Properties predicted by machine learning (not simulated directly)

Within ML-r2SCAN+U, NiTi2O10P2 (P21/c) is found to have a C33 of 192 GPa.